Estimates, from a fitted model

ML-estimated lattice constant a [angstroms]:
Y2Ge2S2O5 (space group I4/mmm, #139) = 5.667
Tb-Mn-Al compound TbMn4Al8 (space group I4/mmm, #139) = 8.95
Mg2Nd10O17 (space group Fd-3m) = 7.98
Sr0.09Ca0.91WO4 (strontium calcium tungsten oxide) (space group I41/a, #88) = 5.360
Al10NiSi8Rh18 (space group P4/mbm, #127) = 7.85
OPtGe3 (space group I4mm, #107) = 4.649
Ba0.75Ca0.25TiO3 (space group P4mm) = 4.024
Fe-Ir compound Fe0.3Ir0.7 (space group Fm-3m, #225) = 3.527